Machine-learning estimates, not calculations

crystal & symmetry & case & functional & remark & result \\
\hline
HfZrO4 & Pc & Li on Hf's site next to N on O's site, an ordered alloy & estimated HSE06 & - & binding energy (positive if they attract) (Li_Hf(-3) + N_O(+2) → Li_Hf–N_O(-1)) 2.08 eV \\
wurtzite AlN & P6$_3$mc, hexagonal & strontium-for-aluminum substitution next to an oxygen-for-nitrogen substitution & ML-estimated HSE06 & - & binding energy (positive if they attract) (O_N(+1) + Sr_Al(0) → O_N–Sr_Al(+1)) 1.08 eV \\
low quartz (SiO$_2$) & - & gallium-for-silicon substitution next to a calcium-for-silicon substitution & ML-HSE06 & shallow levels aren't counted & transition level above valence band (+1/0) 0.99 eV \\
B3 AlAs & - & chlorine-for-arsenic substitution next to a carbon-for-arsenic substitution & surrogate HSE06 & shallow levels aren't counted & transition level above valence band (0/-1) 1.72 eV \\
cubic Y$_2$O$_3$ & Ia-3, cubic & sodium-for-yttrium substitution next to a boron-for-yttrium substitution & ML-estimated HSE06 & - & binding energy (positive if they attract) (B_Y(0) + Na_Y(-2) → B_Y–Na_Y(-2)) 0.3 eV \\
2H-WSe$_2$ & - & sulfur-for-selenium substitution next to a molybdenum-for-tungsten substitution & estimated HSE06 & - & binding energy (positive if they attract) (Fermi level at the conduction band's bottom) -0.07 eV \\
diamond cubic Si & Fd-3m, cubic & scandium on a lattice site next to silver on a lattice site & ML-predicted HSE06 & shallow levels aren't counted & transition level above valence band (+1/0) 0.14 eV \\
InGaZnO4 & P2/m & N on O's site next to P on Zn's site, an ordered alloy & estimated HSE06 & - & binding energy (positive if they attract) (N_O(-1) + P_Zn(+2) → N_O–P_Zn(+1)) 1.57 eV \\
CuAu-type InGaAs$_2$ & - & tungsten-for-indium substitution next to a tellurium-for-arsenic substitution, an ordered alloy & ML-estimated HSE06 & - & binding energy (positive if they attract) (Te_As(+1) + W_In(+1) → Te_As–W_In(+2)) -0.1 eV \\
zinc-blende ZnTe & F-43m, cubic & diffusion of zinc-site hafnium via zinc vacancies, charge state 0 & ML-estimated HSE06 & - & migration barrier 1.5 eV \\
hafnium oxide HfO$_2$ & Pca2$_1$, orthorhombic & strontium-for-hafnium substitution next to a silver-for-hafnium substitution & ML-predicted HSE06 & - & binding energy (positive if they attract) (Ag_Hf(-1) + Sr_Hf(-1) → Ag_Hf–Sr_Hf(-2)) 0.87 eV \\
tetragonal rutile SnO$_2$ & - & yttrium-for-tin substitution next to a germanium-for-tin substitution & ML-estimated HSE06 & shallow levels aren't counted & transition level above valence band (0/-1) 1.02 eV \\
α-GaN & - & hydrogen in an interstitial position next to copper in an interstitial position & surrogate HSE06 & shallow levels aren't counted & transition level above valence band (+2/0) 2.14 eV \\
alpha-Al$_2$O$_3$ & - & copper in an interstitial position next to a zirconium-for-aluminum substitution & ML-predicted HSE06 & shallow levels aren't counted & transition level below conduction band (+3/+2) 5.95 eV \\
bixbyite In2O3 & Ia-3 & Hf on In's site next to Sn on In's site & estimated HSE06 & - & binding energy (positive if they attract) (between neutral defects) -0.34 eV \\
zinc-blende GaSb & F-43m, cubic & silicon-for-antimony substitution next to a barium-for-gallium substitution & ML-estimated HSE06 & shallow levels aren't counted & transition level below conduction band (-1/-2) 0.49 eV \\